A fitted model's guesses:

With ML-r²SCAN, we obtain for Ce3ScMn2Ga9Ni6 in Cm a CIELAB lightness of 77.5. Calculations on Sc$_2$Co$_2$C$_3$ in C2/m, no. 12 with ML-r²SCAN yield a CIELAB lightness of 74.1. With ML-r²SCAN, we obtain for La$_2$AgZn$_3$Ga$_4$ in P-4m2, no. 115 a CIELAB lightness of 80.1. Calculations on Ca$_3$Pd$_8$Na in R3m, no. 160 with ML-r²SCAN yield a CIELAB lightness of 80.5. Calculations on Hf$_5$GeN$_4$ in R-3m, no. 166 with ML-r²SCAN yield a CIELAB lightness of 87.8. With ML-r2SCAN+rVV10, we obtain for Y$_6$Sb$_2$Te$_3$S in C2/m, no. 12 a CIELAB lightness of 58.5. With ML-r²SCAN, we obtain for CaMg$_3$Ti$_2$ in C2/m, no. 12 a CIELAB lightness of 83.3. Calculations on Ta$_4$Mn$_3$Co in Pmmm, no. 47 with ML-r²SCAN yield a CIELAB lightness of 79.7.